* Ca2CdCl6 in C2/m, no. 12: ML-HSE06 estimated band gap 5.55 eV
* La6As2SeS3 in C2/m, no. 12: ML-HSE06 estimated band gap 0.00 eV
* Rb2KEuF6 in P2_12_12_1, no. 19: ML-HSE06 estimated band gap 5.20 eV
* ZnHg2Sn in P4/mmm: ML-HSE06 estimated band gap 0.00 eV
* Zn2SbP3N8 in P2_1/m, no. 11: ML-GW (G0W0@r2SCAN) estimated band gap 3.94 eV
* Cs9Mn12Ag2Cl40 in R-3m: ML-HSE06 estimated band gap 0.00 eV
* FrCa3BF11 in P2_1, no. 4: ML-HSE06 estimated band gap 2.27 eV
* BiMnRhO6 in C2/m, no. 12: ML-HSE06 estimated band gap 0.16 eV